Surrogate-model predictions

| Formula | Case | Functional | Fixed-charge binding energy (q = -1) [eV] |
|---|---|---|---|
| monoclinic HfO2 | N_O-Sn_Hf complex | ML-HSE06 | 0.3 |